At the ML-r2SCAN on a learned potential's paths level, Sr migration by the interstitial mechanism in Sr2Mn7GaP3 (I-4m2) (path: the easiest) shows a migration energy ΔE_m of 0.65 eV.